Crystal  Symmetry  Case  Theory  Remark  Result
NbNi3 on Si(001)  -  -  ML-DFT (r2SCAN)  -  energy per unit interface area 0.1 J/m²
Rb2Hg3Se2S2  Pbcn  -  ML-r²SCANh  without LO-TO splitting  highest Γ-point phonon frequency 340 cm^-1
Ca<sub>2</sub>Lu<sub>3</sub>CdCu<sub>3</sub>Se<sub>9</sub>  Pc, monoclinic  -  ML-DFT (r2SCAN)  -  B<sub>0</sub> 59 GPa
Zr2CdZn2  P4/mbm  (210) surface  ML-DFT (r2SCAN)  -  surface energy σ 1.7 J/m²